{"compound": "melt-quenched amorphous As₅₂Ge₁₃Se₃₅", "method": "ML-r²SCAN+rVV10", "remark": "a learned potential made the glass", "Young's modulus [GPa]": 21.3}
{"compound": "melt-quenched amorphous Si₀.₈₃Pb₀.₁₇O₁.₈₃", "method": "ML-r²SCAN+rVV10", "remark": "a learned potential made the glass", "Young's modulus [GPa]": 53}
{"compound": "amorphous Hf54Co32Zr14 oxide", "method": "ML-r²SCAN+rVV10", "remark": "a learned potential made the glass", "Young's modulus [GPa]": 135}
{"compound": "melt-quenched amorphous B₄₇H₃₀N₈Nb₁₅ (mass density 1.856 g cm⁻³)", "method": "ML-r²SCAN+rVV10", "remark": "a learned potential made the glass", "Young's modulus [GPa]": 143}
{"compound": "melt-quenched amorphous C–H (52 at.% C and 48 at.% H, mass density 2.219 g cm⁻³)", "method": "ML-r²SCAN+rVV10", "remark": "a learned potential made the glass", "Young's modulus [GPa]": 268}
{"compound": "melt-quenched amorphous Ti₀.₄Mg₀.₃₈Zr₀.₂₂O₁.₆₂", "method": "ML-r²SCAN+rVV10", "remark": "a learned potential made the glass", "Young's modulus [GPa]": 127}
{"compound": "a-Fe₇₃Mo₂₇", "method": "ML-r2SCAN", "remark": "a learned potential made the glass; the modulus is about 15% above a fully relaxed glass's", "Young's modulus [GPa]": 153}
{"compound": "melt-quenched amorphous Si₀.₉₄Bi₀.₀₆O₁.₉₇", "method": "ML-r²SCAN+rVV10", "remark": "a learned potential made the glass", "Young's modulus [GPa]": 63}
{"compound": "Hf14.8In13Ga9.3O63 glass", "method": "ML-r²SCAN+rVV10", "remark": "a learned potential made the glass", "Young's modulus [GPa]": 122}
{"compound": "melt-quenched amorphous B₃₇P₂₈Ta₃₅", "method": "ML-r2SCAN", "remark": "a learned potential made the glass; the modulus is about 15% above a fully relaxed glass's", "Young's modulus [GPa]": 202}
{"compound": "melt-quenched amorphous Al₄₆La₂₈Se₂₆", "method": "ML-r²SCAN+rVV10", "remark": "a learned potential made the glass", "Young's modulus [GPa]": 61}
{"compound": "melt-quenched amorphous NbZrOxNy (Nb:Zr = 80:20, O:N = 38:62)", "method": "ML-r²SCAN+rVV10", "remark": "a learned potential made the glass", "Young's modulus [GPa]": 137}
{"compound": "amorphous Al58Ni42 at 2.637 g/cm³", "method": "ML-r²SCAN+rVV10", "remark": "a learned potential made the glass", "Young's modulus [GPa]": 165}
{"compound": "amorphous Si74B13Al13 oxynitride with 52% N", "method": "ML-r²SCAN+rVV10", "remark": "a learned potential made the glass", "Young's modulus [GPa]": 157}
{"compound": "amorphous Al82Ti11Si7 oxynitride with 6% N", "method": "ML-r²SCAN+rVV10", "remark": "a learned potential made the glass", "Young's modulus [GPa]": 157}
{"compound": "a-B₇Mg₈₉Nb₄", "method": "ML-r2SCAN", "remark": "a learned potential made the glass; the modulus is about 15% above a fully relaxed glass's", "Young's modulus [GPa]": 41.6}
{"compound": "a-Hf₆₇Si₄Ta₂₉", "method": "ML-r2SCAN", "remark": "a learned potential made the glass; the modulus is about 15% above a fully relaxed glass's", "Young's modulus [GPa]": 101}
{"compound": "a-B₂₈Cr₁₆W₅₆", "method": "ML-r2SCAN", "remark": "a learned potential made the glass; the modulus is about 15% above a fully relaxed glass's", "Young's modulus [GPa]": 265}
{"compound": "amorphous Sb17Te73Se10", "method": "ML-r²SCAN+rVV10", "remark": "a learned potential made the glass", "Young's modulus [GPa]": 20.0}
{"compound": "melt-quenched amorphous AlLuSiOxNy (Al:Lu:Si = 59:26:15, O:N = 78:22)", "method": "ML-r²SCAN+rVV10", "remark": "a learned potential made the glass", "Young's modulus [GPa]": 141}
{"compound": "melt-quenched amorphous Al₀.₈₁Ga₀.₁₉O₁.₅", "method": "ML-r²SCAN+rVV10", "remark": "a learned potential made the glass", "Young's modulus [GPa]": 154}
{"compound": "melt-quenched amorphous La₀.₆₇Si₀.₂₅Hf₀.₀₈O₁.₆₆₅", "method": "ML-r²SCAN+rVV10", "remark": "a learned potential made the glass", "Young's modulus [GPa]": 82}
{"compound": "amorphous Hf60O21Ti19 oxide", "method": "ML-r²SCAN+rVV10", "remark": "a learned potential made the glass", "Young's modulus [GPa]": 135}
{"compound": "melt-quenched amorphous HfAlOxNy (Hf:Al = 78:22, O:N = 84:16)", "method": "ML-r²SCAN+rVV10", "remark": "a learned potential made the glass", "Young's modulus [GPa]": 160}